To the reader: each result here is what a machine-learned model estimates the named functional would give, not a calculation or measurement. Some random noise has been added.

Our estimated r2SCAN+rVV10 estimate of the work of separation (relaxed separated slabs minus the joined interface, per unit area, with the impurity on its preferred side) for CoSi2(111) (fluorite structure) covered first with 8.2e14 F atoms per square centimetre and then with Sn(100) (remark: this method has passed no lab check, and failed one on pairs that react) is about 0.5 J/m2.
When the 1NN complex of substitutional Ca on the Ge site with the S interstitial in Ge (Fd-3m) (remark: all defects neutral) is treated with estimated HSE06, the defect-pair binding energy is 1.8 eV.
Note on a layer of V(110) on a substrate of ZrO2(110) (polar orthorhombic hafnia structure) with Zr at a coverage of 0.67 ML sandwiched between them (remark: not checked against measurements): relaxed work of adhesion with estimated r2SCAN is 2.03 J/m².
Density functional theory with estimated r2SCAN puts the film-substrate work of separation (including relaxation, with the impurity remaining on the surface where it is more stable) for B-ended aluminium diboride-type TiB2(0001) covered first with 1.1e15 atoms/cm² of H and then with Ag(111) (remark: not checked against measurements) at about 0.59 J/m².
Estimated r2SCAN+rVV10 relaxed separation work (lower of the values for leaving the impurity on the film or on the substrate) for Cr(110) bonded to TaN(10-10) (tungsten carbide structure) with an amount of Cr equivalent to 0.17 ML in between (remark: this method has passed no lab check, and failed one on pairs that react): 2.82 J/m².
Based on estimated r2SCAN, the bulk-to-interface transfer energy (dopant energy at the best interface site minus that in the semiconductor) for the Ni interstitial at the boundary between Ge(001) and a film of SrSi (remark: an idealized interface) is estimated at -2.12 eV.
Within estimated HSE06, the binding energy (separated minus paired, all defects neutral) for an extra Sc atom between lattice sites immediately neighbouring Sr at a site normally held by Sn in SnO comes to about 0.7 eV.
Estimated HSE06 puts the pair binding energy for a complex of an interstitial Nb atom and Br on the O sublattice at nearest-neighbour separation in zircon, ZrSiO4 (remark: all defects neutral) at about -1.0 eV.
